Approximate values: calculated results with some random noise added.

What does approximate r²SCAN give for the migration barrier (within the (0 0 1) plane) of V_N-mediated O_N diffusion in hexagonal tantalum(III) nitride (TaN) (P-6m2, WC-type)? about 3.89 eV.
If approximate r²SCAN is used for K diffusing interstitially in cubic gallium monophosphide (GaP) (F-43m, zinc-blende, charge state +1), the resulting migration barrier (in all three dimensions) is 1.74 eV.
The short answer is that the approximate HSE migration barrier (in all three dimensions) for Sb migration by the interstitial mechanism in CdTe (F-43m, zinc-blende, charge +3) is about 0.06 eV.
For the migration barrier (in all three dimensions) of Mg diffusing interstitially in rhombohedral lanthanum aluminium oxide (LaAlO3) (R-3c, rhombohedral, charge state +2) (remark: 2 of the search's elastic bands or relaxations gave no result, which could hide a lower path), approximate HSE yields about 0.4 eV.
For reference, the approximate r²SCAN migration barrier (in all three dimensions) for Au diffusing interstitially in cubic yttrium sesquioxide (Y2O3) (Ia-3, bixbyite, charge state -1) is 1.5 eV.
Entry for Si migration by the interstitial mechanism in Ga2O3 (C2/m, β-phase, charge +4) (remark: In r2SCAN a form with the displaced host atom further from the guest, or the host further rearranged, lies up to 0.2 eV below the lowest compact form): approximate r²SCAN migration barrier (along [0 0 1]) = about 0.8 eV.
For Co diffusing interstitially in cubic carbon (C) (Fd-3m, diamond-cubic, charge state +1, unpaired electrons: 2), we find the approximate HSE migration barrier (in all three dimensions) to be about 1.5 eV.
For V_Ta-mediated Au_Ta diffusion in cubic tantalum(IV) carbide (TaC) (Fm-3m, rock-salt), the migration barrier (in all three dimensions) at the approximate r²SCAN level of theory is 4.5 eV.
Next is S diffusing interstitially in cubic aluminium arsenide (AlAs) (F-43m, zinc-blende, charge state -2), where approximate r²SCAN puts the migration barrier (in all three dimensions) at about 1.33 eV.
For P migration by the interstitial mechanism in SiC (F-43m, 3C, charge +3) (remark: In r2SCAN a form with the displaced host atom further from the guest, or the host further rearranged, lies up to 0.5 eV below the lowest compact form), approximate HSE gives the migration barrier (in all three dimensions) as 2.09 eV.
The migration barrier (in all three dimensions) that approximate r²SCAN assigns to As migration by the vacancy mechanism in SiC (F-43m, 3C, on Si's site, paired with a vacancy of Si, charge 0, unpaired electrons: 1) is 4.74 eV.
